Surrogate-model predictions

{"compound": "monoclinic PbTi3O7 (100) on a cubic SrO (100) substrate", "method": "ML-estimated r2SCAN+rVV10", "work of separation [J/m²]": 1.2}